Estimated by a model fitted to DFT

According to ML-predicted r2SCAN+rVV10, R3m indium monoselenide (0001) covered by I-42m Cu2ZnSiTe4(110) has a work of separation of 0.2 J/m².
At the ML-predicted r2SCAN+rVV10 level, P21 ditellurium pentoxide (100) covered by F-43m indium antimonide (111)A shows a work of separation of 1.6 J/m².